Estimates, from a fitted model

Columns: ML-estimated direct energy gap [eV]; ML-estimated highest zone-center phonon frequency [cm⁻¹]; ML-estimated band-gap energy [eV]; ML-estimated bulk modulus B [GPa]
ordered AlTlSe₀.₅S₁.₅: 2.3 516 2.54 31.7
CuGeS₄Ti: 0.9 406 0.69 70
O₁₅Sb₄Sr₅ (P3̄m1): 4.0 796 4.20 142
Ba3Ag2Ge2Se8 (I-43d): 1.9 275 1.90 37.4
ordered Ni₃Te₀.₅S₁₀.₅Os₃: 0.64 421 0.35 85
F₃N (P6₁22): 9.4 1510 9.65 3.86
HoP0.05HS0.95O5: 7.2 2319 6.75 83
LiGa(SiSe3)2: 3.0 505 2.88 32.8
SiC4N4: 6.4 2139 6.22 44.2
CoO₄P₂: 3.5 1119 3.66 56
F₁₂Hf₂Si: 9.9 823 9.51 54
Ba3Tl2Si2Se8: 2.5 438 2.43 27.1
Si3P3Ru: 1.8 519 1.76 130
Cd₀.₅Zn₀.₅O (Fm3̄m): 2.9 382 2.85 161
Ag₂Er₂S₃SrTe₂: 1.9 270 1.73 54
TbMn₀.₉₇Zn₀.₀₃O₃: 1.7 638 1.39 173
AuHg₃O₆Y: 2.4 701 2.09 89
TbCuO3: 1.4 637 1.18 154
GeS₀.₈₂Se₀.₁₈: 1.5 309 1.45 37.9
Ag₄S₄Sb: 1.9 333 1.91 27.8
Pb₀.₂₃Sr₀.₇₇Ti₀.₉₉₅Mn₀.₀₀₅O₃: 3.5 740 3.14 155
Cu₃S: 1.4 329 1.58 90
Si₀.₀₈₄Ge₀.₈₉₁Sn₀.₀₀₇₅Ga₀.₀₁₇₅: 0.8 388 0.70 74
CuMoO2: 2.2 749 2.02 159
SrCO2: 4.7 1545 4.02 57
Al₂GeMgP₄: 2.2 445 2.23 80
Ta0.62Hf0.38N0.5O1.5 (P21/c): 2.7 843 2.22 242
Al₂Ni₂S₅: 1.5 506 1.34 61
Ga₃La₆O₂₁Y₅: 5.9 673 5.13 139
Cd₃Mg₄Te₇: 2.5 265 2.53 38.6
NaSbSn: 0.55 187 0.38 25.9
Al₆Ca₁₀MnN₁₄: 2.9 816 2.73 117